Neural-network predictions for possibly hypothetical materials (not first-principles results):

[ML-r2SCAN] Ti2SnSbTe [P4/mmm]: resistivity–mean free path product along the worst axis = 35.9 ×10⁻¹⁶ Ω m²
[ML-HSE06] ClO3STl [R-3m]: predicted direct band gap with SOC = 5.02 eV
[ML-r2SCAN] BaGeLa3 [Cmcm]: DOS at the Fermi level = 0.84 per eV per atom
[ML-r2SCAN] B3CaCuRh [P4mm]: intensity reflection coefficient at 650 nm = 53.9 %